Estimated by a model fitted to DFT

Formula; Functional; Remark; Work of separation [J/m2]
Ti2AlC(0001) deposited on ZrSi(010); ML-estimated r2SCAN+rVV10; -; 4.31
Pd2B(010) deposited on Ca(110); ML-estimated r2SCAN+rVV10; -; 2.88
PtIn2(111) deposited on orthorhombic perovskite BaTiO3(010); ML-estimated r2SCAN+rVV10; this method failed a lab check: work of separation; 0.83
Zr2Si(101) deposited on Pt2Ge3(100); ML-estimated r2SCAN+rVV10; -; 3.75
CsAgO(110) deposited on HfS2(0001); ML-estimated r2SCAN+rVV10; -; 0.37
Rb2Se3(110) deposited on Zn2V2O7(110); ML-estimated r2SCAN+rVV10; -; 0.64
SnTe(111) deposited on Te2O5(100); ML-estimated r2SCAN+rVV10; -; 1.48
TiAl3(112) deposited on BiTi8O7(010); ML-estimated r2SCAN+rVV10; -; 1.87
In(001) deposited on Ta2B(001); ML-estimated r2SCAN+rVV10; -; 2.54
SiO2(001) [I-42d] deposited on RuSb2(101); ML-estimated r2SCAN+rVV10; -; 1.46
ErSb(100) deposited on Zr3GeO8(001); ML-estimated r2SCAN+rVV10; this method failed a lab check: work of separation; 1.09
Fd-3m C(100) on Cmc21 Rb2S3(010); ML-estimated r2SCAN+rVV10; -; 2.77
Na2O(111)/Rh(001) interface; ML-estimated r2SCAN+rVV10; this method failed a lab check: a work of adhesion's change between two substrates; 0.78
CoGa(111) deposited on Ta3AlC2(0001); ML-estimated r2SCAN+rVV10; -; 5.02
TaRu(111) deposited on Sr2PdO3(001); ML-estimated r2SCAN+rVV10; this method failed a lab check: work of separation; 2.86
Pm-3m SrZrO3(110) on P63mc AlN(10-10); ML-estimated r2SCAN+rVV10; -; 2.15
NbRh3(111) deposited on TaTe2(20-1); ML-estimated r2SCAN+rVV10; -; 1.84
I41/amd Sn(110) on P4/mmm NbRu(101); ML-estimated r2SCAN+rVV10; -; 2.76
Mg(0001) on KBr(001) (rock salt structure); ML-estimated r2SCAN+rVV10; this method failed a lab check: a work of adhesion's change between two substrates; 0.19
ScRh3(110) deposited on AlN(11-20); ML-estimated r2SCAN+rVV10; this method failed a lab check: work of separation; 2.31
FeNi(001) deposited on LaH2(111); ML-estimated r2SCAN+rVV10; -; 1.89
TaN(11-20) [P-6m2] deposited on AlAsO4(01-12); ML-estimated r2SCAN+rVV10; this method failed a lab check: work of separation; 2.5
Ge(100) deposited on As2S3(010); ML-estimated r2SCAN+rVV10; -; 0.56
NbRu(101) deposited on OsSi(100); ML-estimated r2SCAN+rVV10; this method failed a lab check: work of separation; 5.1